Estimates, from a fitted model

Columns: ML-estimated Debye characteristic temperature [K]; ML-estimated formation energy [eV/atom]
Fe3 S2 Se1: 260 -0.48
La1 N4 Pt4: 310 -0.24
hafnium diarsenide: 350 -0.85
Cu4 Ga1 Gd1 (F-43m, No. 216): 320 -0.31
Zr(SeO4)2: 380 -1.56
Sr2La2Mn4O11: 450 -2.81
Ag1 Rb1 S3 Zr1 (Pnma, No. 62): 220 -1.37
Hg3 Si1: 90 0.12
Ba2 Fe2 O13 W4: 350 -2.34
Au1 In1 Lu1: 210 -0.76
Ag1 Hg1 K1 S4 Si1: 200 -0.71
PrPd0.5Ag0.5P: 270 -1.19
La1 Pb2 Ru1: 170 -0.40
Cd1 Ni2 O1: 290 -0.60
KTa4Cu3O12: 420 -2.47
Ga2 P1 Rh5: 320 -0.64
K2Au2.4Ga0.6: 150 -0.31
K0.42Sn3.4Sb8.6Rh4: 250 -0.36
Nb0.9Hf0.1: 240 -0.04
manganese disilicide: 730 -0.28
Ga1.5Cu0.5Se2.8: 250 -0.68
NaZn3Mg4O12: 550 -1.88
Nb0.2Pd0.8: 320 -0.32
Al2 Ir1: 410 -0.83